The (310) surface of Sc12Fe6Al [Im-3] was studied in ML-r2SCAN, where its workfunction equals 3.2 eV. Hg₃Zr₂HfF₁₈ [P2₁/c] was studied in ML-r2SCAN, where its static relative permittivity equals 11. A P-on-Zn antisite (PZn) in Zn₂BaP₂ [P3̄m1] was studied in ML-HSE06 (remark: further charges may be stable), where its ε(+1/0) − Ev equals 0.8 eV. Ba₃Zn₃SiNiBi₂S₁₂ [P2₁/c] was studied in ML-G0W0 with spin-orbit coupling, where its estimated band gap equals 2.4 eV. Within ML-r²SCAN+rVV10, Al(111) on top of rock salt-type NbC(001) (remark: this method failed a lab check) is found to have a work of separation W_sep of 1.8 J m-2. a film of TiIr₃ on CdZnTe₂(001) was studied in ML-r2SCAN, where its interfacial energy σ equals 1.1 J m-2. Within ML-r²SCAN+rVV10, a (111)-oriented Pd₃CsSe₃ surface [Pm3̄n] is found to have a workfunction of 4.1 eV. Ca₆Sr₂RaBa₃Sb₄N₄ [P1̄] was studied in ML-r2SCAN, where its ΔHf equals -1.1 eV/atom.